Task: estimate the ML-r²SCAN with HSE06's shift result for Si14.5B11.9Y5.6Ga5.2O62.9 glass (remark: a learned potential made the glass; this method failed a lab check).
Answer: estimated Tauc bandgap Eg 6.26 eV

Task: estimate the ML-DFT (r2SCAN) result for Zn2Pt3O8 (space group C2/m, #12) (calculated at 300 K).
Answer: lattice thermal conductivity κ_pure of isotopically pure material 21.8 W m-1 K-1

Q: What does ML-DFT (r2SCAN) give for Zr2NiPd (space group Amm2)?
A: The estimated electronic band gap is 0.00 eV.

Q: What does ML-DFT (r2SCAN) give for CuBe2InS4 (space group I-42m, #121)?
A: The estimated electronic band gap is 1.96 eV.

Task: estimate the ML-DFT (r2SCAN) result for LaPb3 on a 6H-SiC(000-1) substrate.
Answer: interface energy 1.56 J/m²

Q: What does ML-DFT (r2SCAN) give for a (110) slab of TlAgZn3 (space group I4mm, #107)?
A: The surface energy is 0.65 J/m².

Q: What does ML-DFT (r2SCAN) give for AlNbMoSe (space group P4/nmm, #129)?
A: The room-temperature resistivity is 43.5 uOhm cm.

Task: estimate the ML-DFT (r2SCAN) result for a (010) slab of RuP3O9 (space group C2/c, #15).
Answer: surface energy 1.02 J/m²